Estimated by a model fitted to DFT

## tetragonal NbTe4 (100)/tetragonal RuIn3 (101) interface
ML-r2SCAN+rVV10 results
remark: this method failed a lab check: work of separation
separation work: 1.19 J/m^2

## tetragonal CaO2 (001)/orthorhombic Ba2ZnSb2 (010) interface
ML-r2SCAN+rVV10 results
separation work: 1.47 J/m^2

## cubic NaBr (100)/cubic SrS (100) interface
ML-r2SCAN+rVV10 results
separation work: 0.74 J/m^2

## trigonal IrGe4 (10-11)/monoclinic Cu2GeS3 (010) interface
ML-r2SCAN+rVV10 results
remark: this method failed a lab check: work of separation
separation work: 0.95 J/m^2

## I4/mmm In(101) on P-3m1 SiTe2(0001)
ML-r2SCAN+rVV10 results
separation work: 0.66 J/m^2

## D03 LaMg3 (111)/cubic HfB12 (111) interface
ML-r2SCAN+rVV10 results
separation work: 4.27 J/m^2

## hexagonal WSe2 (0001)/rhombohedral RbErO2 (10-14) interface
ML-r2SCAN+rVV10 results
separation work: 0.41 J/m^2

## Sc(0001) on B-ended TaB2(0001) (aluminium diboride structure)
ML-r2SCAN+rVV10 results
remark: this method has passed no lab check, and failed one on pairs that react
ideal work of separation (W_sep): 5.28 J/m^2

## P4/mmm CuAu(101) on R-3m RbHoS2(10-14)
ML-r2SCAN+rVV10 results
remark: this method failed a lab check: work of separation
separation work: 0.99 J/m^2

## hexagonal NiAs (10-10)/413 MAX phase AlTi4N3 (0001) interface
ML-r2SCAN+rVV10 results
separation work: 3.66 J/m^2

## rock-salt ErAs (100)/cubic LuMg (100) interface
ML-r2SCAN+rVV10 results
separation work: 1.92 J/m^2

## Pm-3m NiAl(110) on P4/nmm LaCuOS(001)
ML-r2SCAN+rVV10 results
remark: this method failed a lab check: work of separation
separation work: 1.71 J/m^2

## P63mc GaN(0001)B on 4H SiC(0001)B
ML-r2SCAN+rVV10 results
separation work: 3.98 J/m^2

## I-42d CaGeN2(110) on R-3m Sb2Te3(0001)
ML-r2SCAN+rVV10 results
separation work: 0.39 J/m^2

## cubic Cu3Au (100)/rhombohedral Ti8C5 (01-12) interface
ML-r2SCAN+rVV10 results
separation work: 3.01 J/m^2

## tetragonal Sn (101)/tetragonal Sr4P2O (001) interface
ML-r2SCAN+rVV10 results
remark: this method failed a lab check: work of separation
separation work: 1.02 J/m^2

## rock-salt ThSe (100)/orthorhombic BiF3 (010) interface
ML-r2SCAN+rVV10 results
remark: this method failed a lab check: work of separation
separation work: 1.4 J/m^2

## cubic Nb3Al2C (110)/cubic AcH2 (110) interface
ML-r2SCAN+rVV10 results
separation work: 1.92 J/m^2

## tetragonal TaO2 (110)/monoclinic As2Te3 (100) interface
ML-r2SCAN+rVV10 results
remark: this method failed a lab check: work of separation
separation work: 0.43 J/m^2

## rhombohedral Y2C (0001)/orthorhombic Nb2C (201) interface
ML-r2SCAN+rVV10 results
separation work: 2.8 J/m^2

## tetragonal FePt (101)/orthorhombic Te2SO7 (110) interface
ML-r2SCAN+rVV10 results
remark: this method failed a lab check: work of separation
separation work: 0.96 J/m^2

## rhombohedral NaYS2 (0001)/monoclinic ZnV2O6 (001) interface
ML-r2SCAN+rVV10 results
separation work: 0.35 J/m^2

## zircon-type NbBO4 (110)/chalcopyrite MgGeAs2 (110) interface
ML-r2SCAN+rVV10 results
separation work: 0.82 J/m^2

## Pb (111)/InTaO4 (010)
ML-r2SCAN+rVV10 results
remark: this method failed a lab check: a work of adhesion's change between two substrates
ideal work of separation (W_sep): 0.67 J/m^2